Estimates for ideal, clean interfaces

surrogate r²SCAN+rVV10 predicts that Rb2O(110) (Fm-3m) with a La2O2S(01-11) (P-3m1) overlayer has a work of separation of 0.7 J/m². surrogate r²SCAN+rVV10 predicts that the tugarinovite-type MoO2(−101)–Ta(110) interface (remark: this method has passed no lab check, and failed one on pairs that react) has a work of separation of 4 J/m². surrogate r²SCAN+rVV10 gives BaH2(001) (Pnma) with a PbI2(0001) (P63mc) overlayer a work of separation of 0.2 J/m². surrogate r²SCAN+rVV10 predicts that Ce(001) on VB(101) (CrB structure) (remark: this method has passed no lab check, and failed one on pairs that react) has a work of separation of 3.5 J/m². surrogate r²SCAN+rVV10 predicts that YSe(100) (Fm-3m) with a Co2MnSn(110) (Fm-3m) overlayer has a work of separation of 1.9 J/m². surrogate r²SCAN+rVV10 predicts that BaMoO4(101) (I41/a) with a TiAl(001) (P4/mmm) overlayer (remark: this method failed a lab check: work of separation) has a work of separation of 1.8 J/m². surrogate r²SCAN+rVV10 gives RbSmS2(0001) (R-3m) with a CuAl2(110) (I4/mcm) overlayer (remark: this method failed a lab check: work of separation) a work of separation of 0.3 J/m². surrogate r²SCAN+rVV10 predicts that Cu15Si4(100) (I-43d) with an In(110) (I4/mmm) overlayer has a work of separation of 1.9 J/m². surrogate r²SCAN+rVV10 predicts that CuInS2(110) (I-42d) with a SrRuO3(100) (Pnma) overlayer (remark: this method failed a lab check: work of separation) has a work of separation of 1.3 J/m². surrogate r²SCAN+rVV10 predicts that F-43m YPtSb(100) on C2/c BiO2(11-1) has a work of separation of 2.4 J/m². surrogate r²SCAN+rVV10 gives Ru(0001) (P63/mmc) with a RuB2(001) (Pmmn) overlayer a work of separation of 3.9 J/m². surrogate r²SCAN+rVV10 predicts that CaAgP(0001) (P-62m) with a Dy(0001) (P63/mmc) overlayer (remark: this method failed a lab check: work of separation) has a work of separation of 1.9 J/m².